Estimates, from a fitted model

For each compound: ML-estimated volume per atom [Å³]; ML-estimated heat of formation [eV per atom]
RbUSeO6F: 17.2 -2.28
UPbB2O7: 13.6 -2.61
RbZr5.85Th0.15I14: 35 -1.15
KUV3O11: 15.4 -2.65
GaU4S5O4: 17.6 -2.52
Pu-Au compound PuAu3: 19.6 -0.54
Yb0.05Pu0.95B (ytterbium plutonium boride): 15.2 -0.46
U-Ho-Ni-Sn compound U2.2Ho0.8Ni3Sn4: 21 -0.49
K2UCl6: 30 -2.24